Machine-learning estimates, not calculations

- Li (110) on a MgWO4 (010) substrate: ML-predicted r2SCAN+rVV10 (remark: this method failed a lab check: a work of adhesion's change between two substrates) work of separation 1.24 J/m²
- Ibam Na3AgO2(001) on I4/mmm BaO2(001): ML-predicted r2SCAN+rVV10 work of separation 0.62 J/m²
- C2/m CuAl(10-1) on I4/mmm Gd2BiO2(001): ML-predicted r2SCAN+rVV10 work of separation 2.21 J/m²
- Fe (110) on a zinc blende-type BN (110) substrate: ML-predicted r2SCAN+rVV10 (remark: this method failed its lab check) work of separation 2.52 J/m²
- Fm-3m Cu(100) on P-6m2 MoC(10-10): ML-predicted r2SCAN+rVV10 work of separation 3.61 J/m²
- PbI2 (0001) [P6_3mc] grown on SrSb2O6 (11-20) [P-31m]: ML-predicted r2SCAN+rVV10 work of separation 0.34 J/m²
- Cd(0001) on Sr-ended SrHfO3(101) (orthorhombic perovskite structure): ML-predicted r2SCAN+rVV10 (remark: this method failed a lab check: a work of adhesion's change between two substrates) work of separation 0.68 J/m²
- Fm-3m Co(100) on Pm-3m LaPb3(100): ML-predicted r2SCAN+rVV10 work of separation 2.68 J/m²
- I41/amd Sn(100) on P-3m1 NiTe2(0001): ML-predicted r2SCAN+rVV10 work of separation 0.66 J/m²
- ErAs (100) [Fm-3m] grown on Pt2Si3 (10-10) [P6_3/mmc]: ML-predicted r2SCAN+rVV10 work of separation 1.5 J/m²
- Pd (100) [Fm-3m] grown on Hf3Si2 (111) [P4/mbm]: ML-predicted r2SCAN+rVV10 work of separation 4.95 J/m²
- P-6m2 TaN(10-11) on Fd-3m Ge(100): ML-predicted r2SCAN+rVV10 (remark: this method failed a lab check: work of separation) work of separation 2.72 J/m²
- Ce (111) on an ε-TaN-type TaN (11−20) substrate: ML-predicted r2SCAN+rVV10 (remark: this method has passed no lab check, and failed one on pairs that react) work of separation 3.2 J/m²
- W2B (001) [I4/mcm] grown on TbN (100) [Fm-3m]: ML-predicted r2SCAN+rVV10 (remark: this method failed a lab check: work of separation) work of separation 3.25 J/m²
- InAs (110) [F-43m] grown on HfS2 (0001) [P-3m1]: ML-predicted r2SCAN+rVV10 work of separation 0.22 J/m²
- UO3 (110) [Pm-3m] grown on CuInSe2 (103) [I-42d]: ML-predicted r2SCAN+rVV10 work of separation 0.66 J/m²
- Fd-3m LiGa(110) on Cmcm Ta3N5(001): ML-predicted r2SCAN+rVV10 (remark: this method failed a lab check: work of separation) work of separation 1.86 J/m²
- Im-3m Li(100) on Cmcm ZrSi2(010): ML-predicted r2SCAN+rVV10 work of separation 2.49 J/m²
- Be (0001) on a Sc2O3 (110) substrate: ML-predicted r2SCAN+rVV10 (remark: this method failed a lab check: a work of adhesion's change between two substrates) work of separation 1.38 J/m²
- Fm-3m Au(111) on Pn-3m Ag2O(100): ML-predicted r2SCAN+rVV10 (remark: this method failed a lab check: work of separation) work of separation 1.66 J/m²
- Fd-3m LaRh2(110) on Fm-3m Ac(100): ML-predicted r2SCAN+rVV10 work of separation 3.09 J/m²
- BaB2O4 (11-20) [R3c] grown on RbNdS2 (0001) [R-3m]: ML-predicted r2SCAN+rVV10 work of separation 0.63 J/m²
- Pm-3m RuAl(111) on Fm-3m Cs2PtCl6(111): ML-predicted r2SCAN+rVV10 (remark: this method failed a lab check: work of separation) work of separation 1.13 J/m²
- Fm-3m ZrN(100) on Pnma Ni2Ge(100): ML-predicted r2SCAN+rVV10 work of separation 2.59 J/m²
- ZrGe (001) [Pnma] grown on YGe (010) [Cmcm]: ML-predicted r2SCAN+rVV10 work of separation 2.12 J/m²
- NdCuS2 (001) [P2_1/c] grown on ZrO2 (111) [Fm-3m]: ML-predicted r2SCAN+rVV10 work of separation 0.84 J/m²
- Ti2AlN (0001) [P6_3/mmc] grown on Gd2BiO2 (001) [I4/mmm]: ML-predicted r2SCAN+rVV10 work of separation 3.3 J/m²
- Ir (001) on a rutile-type TiO2 (101) substrate: ML-predicted r2SCAN+rVV10 (remark: this method failed a lab check: a work of adhesion's change between two substrates) work of separation 2.06 J/m²
- Cmcm BaPd(010) on F-43m AgI(100): ML-predicted r2SCAN+rVV10 (remark: this method failed a lab check: work of separation) work of separation 1.29 J/m²
- TiGa3 (001) [I4/mmm] grown on Cu2ZnSnS4 (001) [I-4]: ML-predicted r2SCAN+rVV10 (remark: this method failed a lab check: work of separation) work of separation 2.07 J/m²
- LaMg3 (111) [Fm-3m] grown on ZrTe2 (0001) [P-3m1]: ML-predicted r2SCAN+rVV10 work of separation 1.37 J/m²
- Cu3Au (111) on a TiN (001) substrate: ML-predicted r2SCAN+rVV10 (remark: this method has passed no lab check, and failed one on pairs that react) work of separation 1.78 J/m²